Estimated by a model fitted to DFT

Calculations on a complex of substitutional Cd on the Mg site and the V_O defect at nearest-neighbour separation in rock-salt MgO with ML-predicted HSE06 yield a pair binding energy at total charge +1 of 0.46 eV.
With ML-estimated HSE06, we obtain for the B_Si-N_i complex in 4H-SiC [P63mc] a charge-conserving binding energy for B_Si(-1) + N_i(0) → B_Si–N_i(-1) of 1.17 eV.
With surrogate HSE06, we obtain for the Sc-on-Al substitution adjacent to Fe occupying one Al site in wurtzite AlN a binding energy (positive if they attract) (Fe_Al(+1) + Sc_Al(0) → Fe_Al–Sc_Al(+1)) of 0.12 eV.
With ML-HSE06, we obtain for As on O's site next to interstitial F in monoclinic HfO2 a binding energy (positive if they attract) (As_O(+1) + F_i(-1) → As_O–F_i(0)) of 1.64 eV.
With estimated HSE06, we obtain for a nearest-neighbor pair of a Se_As substitution and iron in place of one gallium atom in cubic GaAs a complex binding energy, Fe_Ga(-1) + Se_As(+1) → Fe_Ga–Se_As(0) of 0.62 eV.
With ML-estimated HSE06, we obtain for the Ag_Ga-N_O complex in β-Ga2O3 a binding energy of the pair in charge state +5 of 1.96 eV.
Calculations on As on Sr's site next to interstitial vanadium (V, which isn't a vacancy) in tetragonal SrTiO3 [I4/mcm] with estimated hybrid DFT (HSE06) yield a binding energy (positive if they attract) (between neutral defects) of 1.7 eV.
Calculations on As at a Zn site paired with Sc replacing an In atom in InGaZnO4 [P2/m] (an ordered alloy) with ML-HSE06 yield a binding energy at E_F = the valence band's top of 0.05 eV.
With ML-estimated HSE06, we obtain for carbon in place of one silicon atom beside boron replacing a silicon atom in β-Si3N4 [P63/m] a binding energy evaluated at the conduction band's bottom of -1.35 eV.
With ML-estimated HSE06, we obtain for the C_B-Mo_B pair in cubic BN a binding energy (positive if they attract) (C_B(-1) + Mo_B(-1) → C_B–Mo_B(-2)) of 1.61 eV.
With ML-HSE06, we obtain for a complex of a P_O substitution and a K_i interstitial in rutile TiO2 a binding energy (positive if they attract) (between neutral defects) of 1.68 eV.
Calculations on Mn on La's site next to Si on Al's site in rhombohedral perovskite LaAlO3 with surrogate HSE06 yield a binding energy of the 0 complex of 0.21 eV.
Calculations on substitutional As on the Sn sublattice paired with substitutional Si on the Sn sublattice in rutile SnO2 with ML-estimated HSE06 yield an energy released by the reaction As_Sn(+1) + Si_Sn(0) → As_Sn–Si_Sn(+1) of 0.21 eV.
Calculations on chlorine substituting for nitrogen next to manganese replacing a gallium atom in wurtzite GaN with surrogate HSE06 yield a binding energy (positive if they attract) (Fermi level at the conduction band's bottom) of 1.19 eV.
Calculations on a F_i interstitial beside P on the O site in Cu2O [Pn-3m] with surrogate HSE06 yield a binding energy of the -1 complex of 0.6 eV.
Calculations on Mg on Si's site next to interstitial Na in α-quartz SiO2 [P3221] with ML-predicted HSE06 yield a binding energy (attraction positive) for Mg_Si(-2) + Na_i(+1) → Mg_Si–Na_i(-1) of 2.6 eV.
With estimated HSE06, we obtain for a Ba_Zr substitution next to Ge replacing a Zr atom in baddeleyite (ZrO2) a binding energy (positive if they attract) (between neutral defects) of 1.46 eV.
With ML-predicted HSE06, we obtain for Ta on In's site next to interstitial Mn in zinc-blende InP an energy gain upon Ta_In(+2) + Mn_i(0) → Ta_In–Mn_i(+2) of 0.23 eV.
Calculations on a C_La substitution paired with a Fe_i interstitial in hexagonal La2O3 with ML-HSE06 yield an energy released by the reaction C_La(-5) + Fe_i(0) → C_La–Fe_i(-5) of 1.82 eV.
Calculations on a nearest-neighbor pair of N replacing a C atom and H replacing a C atom in C [Fd-3m] with ML-estimated HSE06 yield a binding energy when E_F lies at mid-gap of 2.58 eV.
Calculations on an Y atom occupying a Mo site paired with a H_i interstitial in bulk 2H-MoS2 with ML-estimated HSE06 yield a binding energy of the pair in charge state -1 of 1.26 eV.
With estimated HSE06, we obtain for Sr on Zn's site next to interstitial K in wurtzite ZnO [P63mc] a Fermi-level-dependent binding energy at mid-gap of 0.07 eV.
With ML-predicted HSE06, we obtain for Sb on the Ca site beside B substituting for Ca in fluorite CaF2 a pair binding energy at total charge -3 of 1.24 eV.
Calculations on Bi on the Ge site paired with a Li_i interstitial in germanium with ML-predicted HSE06 yield a fixed-charge binding energy (q = 0) of 0.06 eV.
With ML-predicted HSE06, we obtain for a complex of a Be_i interstitial and a manganese atom at an interstitial site in diamond cubic Si [Fd-3m] a binding energy (positive if they attract) (between neutral defects) of 0.99 eV.
With ML-predicted HSE06, we obtain for one Mn atom in an interstitial position paired with an extra O atom between lattice sites at nearest-neighbour distance in HfZrO4 [Pc] (an ordered alloy) a binding energy for Mn_i(+2) + O_i(0) → Mn_i–O_i(+2) of 1.21 eV.
With ML-estimated HSE06, we obtain for Li replacing a Be atom next to Y substituting for Be in wurtzite BeO a binding energy (positive if they attract) (Li_Be(-1) + Y_Be(+1) → Li_Be–Y_Be(0)) of 0.71 eV.
Calculations on the Si_Zn substitutional defect adjacent to the Cu_i defect in sphalerite ZnSe with ML-HSE06 yield a defect-pair binding energy for Si_Zn(+2) + Cu_i(+1) → Si_Zn–Cu_i(+3) of -0.66 eV.
With ML-estimated HSE06, we obtain for the Nb-on-Al substitution in the first coordination shell of the O vacancy in alpha-Al2O3 a Fermi-level-dependent binding energy at mid-gap of 1.42 eV.
With ML-HSE06, we obtain for Na on Y's site next to interstitial Cl in bixbyite Y2O3 a binding energy for all-neutral constituents of 2.65 eV.
Calculations on a complex of an interstitial K atom and one Se atom in place of a host Te atom at nearest-neighbour separation in zinc-blende ZnTe with surrogate HSE06 yield a fixed-charge binding energy for Se_Te(0) + K_i(+1) → Se_Te–K_i(+1) of 0.09 eV.
With surrogate HSE06, we obtain for the Cu_i-N_i pair in hafnon, HfSiO4 a binding energy (positive if they attract) (Cu_i(-1) + N_i(-2) → Cu_i–N_i(-3)) of 0.13 eV.